Machine-learning estimates, not calculations

beta-Ga2O3, In-for-Ga substitution paired with a Si-for-O substitution
functional: surrogate hybrid DFT (HSE06)
E_bind (positive if bound) for In_Ga (q = 0) + Si_O (q = -2) -> (In_Ga-Si_O) (q = -2): 0.07 eV

α-quartz SiO2, C interstitial paired with the Fe interstitial
functional: ML-predicted hybrid DFT (HSE06)
remark: shallow levels aren't counted
E(-/2-) - E_VBM: 7.07 eV

4H-SiC in P63mc, B on Si's site next to interstitial N
functional: estimated hybrid DFT (HSE06)
remark: shallow levels aren't counted
E_CBM - E(2+/+): 2.87 eV

monoclinic HfO2 in P21/c, interstitial Be next to interstitial C
functional: ML-predicted hybrid DFT (HSE06)
E_bind (positive if bound) for Be_i (q = +2) + C_i (q = 0) -> (Be_i-C_i) (q = +2): 0.81 eV

rutile SnO2, B-for-Sn substitution paired with a Zr-for-Sn substitution
functional: ML-hybrid DFT (HSE06)
E_bind (positive if bound) for neutral pair from neutral constituents: 0.42 eV

MgO, migration of the Cl_O–V_O pair, triply positive
functional: ML-estimated DFT (r2SCAN)
migration barrier: 2.33 eV

θ-Al2O3, B-for-Al substitution paired with a Zn-for-Al substitution
functional: ML-estimated hybrid DFT (HSE06)
E_bind (positive if bound) for B_Al (q = 0) + Zn_Al (q = 0) -> (B_Al-Zn_Al) (q = 0): 0.48 eV

GaN, Y-for-Ga substitution paired with the Cr interstitial
functional: surrogate hybrid DFT (HSE06)
remark: shallow levels aren't counted
E(2+/+) - E_VBM: 1.7 eV